Nb1 O4 Sb1 in Pna2_1, tungsten substituting for niobium (W_Nb) by ML-r²SCAN with HSE06 band edges (remark: further charges may be stable) => transition level above valence band (+1/0) 2.95 eV